Estimates only: a machine-learned model predicted what each named method would give, and no value below is a calculation or measurement. Some random noise has been added.

When a pair of adjacent defects in 3C-SiC comprising one Hf atom in an interstitial position and one Te atom in place of a host C atom is treated with ML-HSE06, the neutral-pair binding energy is -0.7 eV.
Evaluating the pair binding strength (energy by which the neutral pair lies below its separate neutral constituents) for WS2 (P63/mmc) with an interstitial Au atom sitting right next to one Cl atom in an interstitial position with ML-HSE06 gives 0.9 eV.
ML-HSE06 | an interstitial Hf atom immediately neighbouring the F_O substitutional defect in hafnon, HfSiO4 | pair binding energy (energy of the isolated neutral defects minus that of the neutral pair) | about -0.6 eV
The ML-HSE06 functional places the defect binding energy (pair and separate parts all uncharged, positive means bound) for one Sc atom adsorbed on the sheet next to the Zn-on-W substitution in monolayer WS2 at 5.07 eV.
If you need the binding energy (drop in energy from two distant neutral defects to one neutral pair) for Ti substituting for Hf and an extra Co atom between lattice sites in adjacent positions in the polar orthorhombic HfO2 lattice, ML-HSE06 gives about 2.2 eV.
If you need the binding energy (cost of moving the two defects far apart, all species neutral) for the Ca-on-Sr substitution next to a single Pt interstitial in SrTiO3, ML-HSE06 gives about 1.2 eV.
ML-HSE06 predicts the defect-defect binding energy for one Te atom in place of a host O atom paired with Al at a site normally held by La at nearest-neighbour distance in hexagonal La2O3 (remark: all defects neutral) to be about 1.4 eV.
The ML-HSE06 pair dissociation energy (energy needed to split the neutral pair into isolated neutral defects) for Re on the W sublattice with a single Se vacancy as its nearest neighbour in WSe2 (P63/mmc) is about 0.5 eV.
Evaluating the pairing energy (isolated neutral defects minus neutral pair, positive if bound) for the vanadium-on-Ga substitution next to O on the As sublattice in GaAs (F-43m) with ML-HSE06 gives 0.73 eV.
What does ML-HSE06 give for the neutral-state binding energy of Mn substituting for W paired with As at a site normally held by S at nearest-neighbour distance in monolayer WS2? 1.06 eV.
Next is an interstitial N atom directly beside N occupying one Te site in zinc-blende CdTe, where ML-HSE06 puts the association energy (energy released on pairing, with all species neutral) at 3.4 eV.
